Estimated by a model fitted to DFT

We ran estimated hybrid DFT (HSE06) on Cu on Hf's site next to a vacancy of O in monoclinic HfO2 [P21/c] (remark: shallow levels aren't counted) and found that its trap level E_t − E_v (0/1+) is 1.47 eV.